Neural-network predictions for materials that may not exist (not first-principles results).

| compound | space group | system | functional | result |
|---|---|---|---|---|
| Cu₂AsVO₇ | Cm | - | ML-r2SCAN and HSE06 | total IR intensity 9366 km/mol |
| Os₃Zn₂ | I4/mmm | - | ML-r2SCAN | density of states at the Fermi level 0.521 per eV per atom |
| CaSO₄ | Cmce | (010) facet | ML-r2SCAN | estimated band gap energy at the crystal face 6.29 eV |
| Sr4YAuW2O12 | P4/mmm | - | ML-r2SCAN shifted to the HSE06 gap | theoretical maximum power conversion efficiency of a 0.5 μm thick solar cell from direct absorption 3.6 % |
| Al₃BN₄ | Pc | - | ML-r2SCAN shifted to the HSE06 gap | α_dir(589 nm) 0.0 per μm |
| KTlTeSe4 | Cm | - | ML-r2SCAN+rVV10 shifted to the HSE06 gap | optical absorption edge at 10 μm⁻¹ (direct transitions only) 1.82 eV |
| Sc₃Au₂In | P4/mmm | - | ML-r2SCAN | dip position in the reflection spectrum 508 nm |
| ScHfReRh | F4̄3m | - | ML-r2SCAN | logarithmic volume derivative of the magnetic moment 7.02 |
| Zr₃Re₅Co | R3̄ | - | ML-r2SCAN | absolute spin polarisation at the Fermi level 1.8 % |
| Na₂Pb₂US₆ | C2/m | - | ML-r2SCAN | r2SCAN band gap without spin-orbit coupling 0.99 eV |
| CsCoSF | P6₃mc | - | ML-r2SCAN | m_e* (∥ ab) 7.8 m0 |
| Al₂C₄N₂H₄SI₂ | P1̄ | - | ML-r2SCAN+rVV10 | estimated slope of the minimum direct gap vs. ln(V/V_0) 0.82 eV |